Task: estimate the ML-r²SCAN+rVV10 with HSE06 band edges result for single-layer MoSe$_2$ contacted by NbS$_2$ (remark: this method failed a lab check).
Answer: electron injection barrier 1.76 eV

Q: What does ML-r²SCAN+rVV10 with HSE06 band edges give for single-layer Bi$_2$Te$_3$ contacted by Tl(0001) (remark: this method failed a lab check)?
A: The electron injection barrier is -0.85 eV.

Q: What does ML-r²SCAN+rVV10 with HSE06 band edges give for single-layer PbI$_2$ contacted by ZrTe$_2$ (remark: this method failed a lab check)?
A: The electron injection barrier is 0.80 eV.

Q: What does ML-r²SCAN+rVV10 with HSE06 band edges give for single-layer SnS contacted by CoSi$_2$(111) (remark: this method failed a lab check)?
A: The electron injection barrier is 1.32 eV.

Q: What does ML-r²SCAN+rVV10 with HSE06 band edges give for single-layer phosphorene contacted by IrO$_2$(110) (remark: this method failed a lab check)?
A: The electron injection barrier is 0.30 eV.

Task: estimate the ML-r²SCAN+rVV10 with HSE06 band edges result for single-layer ZrSe$_2$ contacted by NbC(100) (remark: this method failed a lab check).
Answer: electron injection barrier 0.23 eV

Task: estimate the ML-r²SCAN+rVV10 with HSE06 band edges result for single-layer PbI$_2$ contacted by Ir(111) (remark: this method failed a lab check).
Answer: electron injection barrier 0.38 eV

Q: What does ML-r²SCAN+rVV10 with HSE06 band edges give for monolayer ZrS2 on HfSiS (remark: this method failed a lab check)?
A: The electron injection barrier is 0.26 eV.

Task: estimate the ML-r²SCAN+rVV10 with HSE06 band edges result for single-layer PdSe$_2$ contacted by Ti(11$\bar{2}$0) (remark: this method failed a lab check).
Answer: electron injection barrier 1.32 eV

Task: estimate the ML-r²SCAN+rVV10 with HSE06 band edges result for single-layer SnSe$_2$ contacted by Ir(111) (remark: this method failed a lab check).
Answer: electron injection barrier 0.11 eV

Task: estimate the ML-r²SCAN+rVV10 with HSE06 band edges result for single-layer InSe contacted by Sc(0001) (remark: this method failed a lab check).
Answer: electron injection barrier 0.91 eV

Task: estimate the ML-r²SCAN+rVV10 with HSE06 band edges result for single-layer SnS$_2$ contacted by ZrSiTe (remark: this method failed a lab check).
Answer: electron injection barrier 0.30 eV